Machine-learning estimates, not calculations

| Crystal | Space group | System | Theory | Remark | Result |
|---|---|---|---|---|---|
| fcc rhodium | No. 225 | vacancy-mediated lutetium diffusion on the rhodium sublattice | surrogate r2SCAN meta-GGA | - | migration barrier 2.07 eV |
| monoclinic InGaZnO4 (IGZO) | No. 10 | pair made of the vanadium interstitial and the hydrogen interstitial, ordered mixed crystal | estimated HSE06 hybrid DFT | - | E_bind for neutral defects (positive means attraction) 0.36 eV |
| wurtzite GaN | P63mc | interstitial Cr next to interstitial vanadium (V, which isn't a vacancy) | ML-predicted HSE06 hybrid DFT | shallow levels aren't counted | charge-state transition level (+1/0) referenced to the VBM 2.88 eV |
| θ-Al2O3 | C2/m | Ta on Al's site next to interstitial C | ML-predicted HSE06 hybrid DFT | shallow levels aren't counted | charge-state transition level (+1/0) referenced to the VBM 3.49 eV |
| alpha-tin monoxide | No. 129 | sodium-beryllium pair (Na_i–Be_i) | estimated HSE06 hybrid DFT | shallow levels aren't counted | charge-state transition level (+3/+1) referenced to the VBM 0.54 eV |
| zinc-blende ZnSe | F-43m | K on Zn's site next to interstitial N | ML-HSE06 hybrid DFT | - | E_bind for (K_Zn–N_i)^-1 from K_Zn^-1 + N_i^0 (positive means attraction) 0.32 eV |
| 4H-SiC | P63mc | Cd on C's site next to Sc on Si's site | ML-estimated HSE06 hybrid DFT | shallow levels aren't counted | charge-state transition level (+1/0) referenced to the VBM 0.89 eV |
| tetragonal SrTiO3 | I4/mcm | S on O's site next to Sc on Sr's site | estimated HSE06 hybrid DFT | shallow levels aren't counted | charge-state transition level (+5/+3) referenced to the VBM 1.3 eV |
| orthorhombic HfO2 (hafnium oxide) | No. 29 | hydrogen-beryllium pair (H_i–Be_Hf) | estimated HSE06 hybrid DFT | - | E_bind for (Be_Hf–H_i)^-3 from Be_Hf^-2 + H_i^-1 (positive means attraction) 0.17 eV |
| molybdenite (molybdenum disulfide) | No. 194 | silicon-silicon pair (Si_Mo–Si_Mo) | ML-HSE06 hybrid DFT | - | E_bind for neutral defects (positive means attraction) 0.36 eV |
| diamond-cubic Ge | Fd-3m | Si on Ge's site next to Te on Ge's site | estimated HSE06 hybrid DFT | - | E_bind for (Si_Ge–Te_Ge)^+2 from Si_Ge^0 + Te_Ge^+2 (positive means attraction) -0.08 eV |
| MgO | Fm-3m | P migration by the vacancy mechanism, rock-salt, on O's site, paired with a vacancy of O, charge +1 | surrogate r2SCAN meta-GGA | - | migration barrier 2.81 eV |
| alpha-quartz SiO2 | P3221 | As on Si's site next to Y on Si's site | surrogate HSE06 hybrid DFT | shallow levels aren't counted | charge-state transition level (0/-2) referenced to the VBM 5.35 eV |
| wurtzite aluminum nitride | - | zirconium-niobium pair (Zr_Al–Nb_Al) | ML-HSE06 hybrid DFT | - | E_bind for (Nb_Al–Zr_Al)^-1 from Nb_Al^0 + Zr_Al^-1 (positive means attraction) 1.45 eV |
| zinc-blende SiGe | - | chromium-tin pair (Cr_i–Sn_Si), ordered mixed crystal | ML-predicted HSE06 hybrid DFT | shallow levels aren't counted | charge-state transition level (+1/0) referenced to the VBM 0.82 eV |
| diamond cubic silicon | No. 227 | zinc-indium pair (Zn_Si–In_Si) | estimated HSE06 hybrid DFT | - | E_bind for (In_Si–Zn_Si)^+1 from In_Si^0 + Zn_Si^+1 (positive means attraction) 1.47 eV |
| cuprite cuprous oxide | No. 224 | interstitial antimony (Sb_i) diffusion, singly negative | ML-r2SCAN meta-GGA | - | migration barrier 0.56 eV |
| hexagonal lanthanum oxide | No. 164 | interstitial niobium (Nb_i) diffusion, triply positive | ML-r2SCAN meta-GGA | - | migration barrier 1.78 eV |
| monoclinic zirconia | No. 14 | iron-copper pair (Fe_i–Cu_i) | ML-predicted HSE06 hybrid DFT | shallow levels aren't counted | charge-state transition level (+4/+3) under the CBM 3.39 eV |
| 2H-tungsten diselenide | - | beryllium-nitrogen pair (Be_i–N_Se) | surrogate HSE06 hybrid DFT | - | E_bind for neutral defects (positive means attraction) 2.37 eV |
| zinc-blende indium phosphide | No. 216 | interstitial palladium (Pd_i) diffusion, doubly positive | ML-estimated HSE06 hybrid DFT | - | migration barrier 0.86 eV |
| cubic diamond (carbon) | - | iron-chlorine pair (Fe_i–Cl_i) | ML-predicted HSE06 hybrid DFT | - | E_bind for (Cl_i–Fe_i)^+1 from Cl_i^0 + Fe_i^+1 (positive means attraction) 1.98 eV |
| orthorhombic Si2N2O (disilicon dinitride oxide) | No. 36 | vacancy-chlorine pair (V_N–Cl_N) | estimated HSE06 hybrid DFT | shallow levels aren't counted | charge-state transition level (-1/-2) referenced to the VBM 6.08 eV |
| beta-gallium oxide | No. 12 | lithium-hafnium pair (Li_i–Hf_Ga) | estimated HSE06 hybrid DFT | - | E_bind for Fermi level at the host's own trapped hole's level (positive means attraction) -0.39 eV |
| HfZrO4 | Pc | C on O's site next to Re on Zr's site, an ordered alloy | ML-estimated HSE06 hybrid DFT | - | E_bind for (C_O–Re_Zr)^0 from C_O^-1 + Re_Zr^+1 (positive means attraction) 2.23 eV |
| cubic gallium antimonide | - | carbon-tellurium pair (C_i–Te_Sb) | ML-HSE06 hybrid DFT | - | E_bind for (Te_Sb–C_i)^-1 from Te_Sb^+1 + C_i^-2 (positive means attraction) 0.94 eV |
| garnet YAG | No. 230 | interstitial arsenic (As_i) diffusion, singly negative | estimated r2SCAN meta-GGA | - | migration barrier 0.71 eV |
| rhombohedral lanthanum aluminate | - | nitrogen-barium pair (N_O–Ba_La) | estimated HSE06 hybrid DFT | shallow levels aren't counted | charge-state transition level (-1/-2) referenced to the VBM 2.21 eV |
| zinc-blende gallium arsenide | No. 216 | carbon-barium pair (C_As–Ba_Ga) | ML-HSE06 hybrid DFT | - | E_bind for neutral defects (positive means attraction) 1.03 eV |